ML-r2SCAN predicts that Ca4NPd (C2/c, no. 15) has a plasma frequency of 2.45 eV.
ML-r2SCAN predicts that AgCu15PtY4 (Im-3m, no. 229) has a plasma frequency of 3.57 eV.
ML-r2SCAN predicts that Cu3P8Zr6 (Pm, no. 6) has a plasma frequency of 3.00 eV.
ML-r2SCAN gives B10Fe2TiZr (Pmmm, no. 47) a plasma frequency of 2.60 eV.
ML-r2SCAN gives B2GaRu5Zr2 (Pmc2_1, no. 26) a plasma frequency of 2.83 eV.
ML-r2SCAN+rVV10 gives BiRu4Zr3 (P4/mmm, no. 123) a plasma frequency of 3.21 eV.
ML-r2SCAN predicts that AlCoMn2Pd2Si2Tm (Pnma, no. 62) has a plasma frequency of 2.61 eV.
ML-r2SCAN+rVV10 gives Ge5N2Sc4Sn5Y4 (C222, no. 21) a plasma frequency of 3.73 eV.
ML-r2SCAN gives Co2GaSn (P4/mmm, no. 123) a plasma frequency of 5.01 eV.
ML-r2SCAN predicts that Ba2Cu2In (Cmmm, no. 65) has a plasma frequency of 3.95 eV.
ML-r2SCAN gives Be8Si7Ni7SnIr (P21/c) a plasma frequency of 3.36 eV.
ML-r2SCAN predicts that Ge3MgRh4 (R-3m, no. 166) has a plasma frequency of 4.58 eV.
ML-r2SCAN+rVV10 gives Ge2SnTe3Y6 (C2/m, no. 12) a plasma frequency of 1.72 eV.
ML-r2SCAN predicts that Cu10Ru3Sn5 (P4/mbm, no. 127) has a plasma frequency of 3.12 eV.
ML-r2SCAN gives Ca6Co2Sr (Immm, no. 71) a plasma frequency of 1.91 eV.
ML-r2SCAN gives Co9FTa2 (R-3m, no. 166) a plasma frequency of 2.61 eV.
ML-r2SCAN predicts that Li12Y2CuPPd13 (I4/mmm) has a plasma frequency of 3.95 eV.
ML-r2SCAN predicts that cobalt diarsenide (CoAs2) (Fm-3m, no. 225) has a plasma frequency of 5.07 eV.
ML-r2SCAN gives Au8Cr3Pd6Zn11 (Pmm2, no. 25) a plasma frequency of 3.98 eV.
ML-r2SCAN gives Mg3ScY4 (P4/mmm, no. 123) a plasma frequency of 2.47 eV.
ML-r2SCAN+rVV10 gives Bi2MgY (P4/nmm, no. 129) a plasma frequency of 4.16 eV.
ML-r2SCAN predicts that Ni2YZn10 (Fmmm, no. 69) has a plasma frequency of 4.79 eV.
ML-r2SCAN predicts that La2MoPt (P21/m) has a plasma frequency of 3.13 eV.
ML-r2SCAN predicts that Al8Co8La2Mg7Sc28 (Cmc2_1, no. 36) has a plasma frequency of 1.29 eV.
ML-r2SCAN gives As5CrLa3 (P6_3/mcm, no. 193) a plasma frequency of 3.18 eV.
ML-r2SCAN gives CCrPtTi (P-3m1, no. 164) a plasma frequency of 3.08 eV.
ML-r2SCAN predicts that Ir9Mo2Ta (P4/mmm, no. 123) has a plasma frequency of 4.98 eV.
ML-r2SCAN gives Pt7Sb2Sr3 (R-3m, no. 166) a plasma frequency of 3.43 eV.
ML-r2SCAN gives AuGe2Pd14Te2 (Cm, no. 8) a plasma frequency of 3.18 eV.
ML-r2SCAN predicts that Au3Sc2Ti (Cmmm, no. 65) has a plasma frequency of 4.06 eV.
ML-r2SCAN gives Ga11Mn4 (I4_1/amd, no. 141) a plasma frequency of 2.63 eV.
ML-r2SCAN predicts that Fe8Ga2V (C2/m, no. 12) has a plasma frequency of 3.65 eV.